Rough figures, taken from calculations and perturbed at random.

Evaluating the energy required to form a vacancy for Ni migration by the vacancy mechanism in Mo (Im-3m, bcc, on Mo's site, paired with a vacancy of Mo) with approximate r2SCAN gives 3.10 eV.
The approximate r2SCAN number for the segregation energy from bulk Si of substitutional Mg on Ge or Si sites at the Si0.75Ge0.25/Si(001) interface (impurity sheet density 1.69×10¹⁴ cm⁻²) (remark: the alloy is an ordered stand-in) is -0.2 eV.
The value we adopt for the approximate HSE06 binding energy Eb (neutral defects, positive if bound) of hafnium-site tungsten adjacent to a vacancy on the hafnium sublattice in monoclinic ordered Hf0.5Zr0.5O2 (Pc, ordered alloy phase) (remark: W_Hf–v_Hf can rearrange into a lower defect; v_Hf(0) can rearrange into a lower defect; the host may rearrange around v_Hf(0); v_Hf can rearrange into a lower defect; a level of W_Hf–v_Hf may be missing) is 4.3 eV.
Approximate r2SCAN energy to transfer the dopant from the Al0.25Ga0.75As interior to the interface for Al0.25Ga0.75As on GaAs(001) with H incorporated interstitially at the interface (impurity sheet density 0.78×10¹⁴ cm⁻²): about 0.03 eV.
Estimated ideal work of separation for Pm-3m HoTl(100) on P63/m Si3N4(10-10) (remark: this method failed a lab check: work of separation) (approximate r²SCAN+rVV10): about 3.36 J/m².
If approximate PBE0 is used for aluminum-site hafnium adjacent to aluminum-site magnesium in corundum (aluminum oxide), the resulting trap level Et − Ev (2-/1-) is about 8.17 eV.
We consider zinc-site aluminum adjacent to oxygen-site chlorine in B4 zinc(II) oxide, for which the approximate HSE06 binding energy Eb (neutral defects, positive if bound) is -0.7 eV.
Method: approximate HSE06; property: relative energy when substituting for Ge in the bulk-like region of Ge (main interface site = 0); structure: Ga replacing Ge or Si at the interface between Ge and the Si(111) substrate (impurity sheet density 1.95×10¹⁴ cm⁻²); value: -0.12 eV.
Next is monolayer InSe stacked on monolayer WSTe, where approximate r²SCAN+rVV10 with HSE06 band edges puts the conduction band offset (InSe relative to WSTe) at -1.24 eV.
The approximate HSE06+SOC functional places the conduction band offset (In0.375Ga0.625As0.9375P0.0625 relative to InAs0.375P0.625) for the junction between InAsP (P content 62.5%) and In0.375Ga0.625As0.9375P0.0625, (001) orientation, at the in-plane lattice constant of InP at -0.29 eV.
The entry for Bi replacing Ge or Si at the interface between Ge and the Si(110) substrate (impurity sheet density 1.59×10¹⁴ cm⁻²) records the approximate HSE06 relative energy when substituting for Si in the bulk-like region of Si (main interface site = 0) as about 0.1 eV.
